* Y2ZrAu6 (#2): ML-r2SCAN CIELAB lightness L* 76.0
* Co4GaC2Bi (P-6m2): ML-r2SCAN CIELAB lightness L* 77.6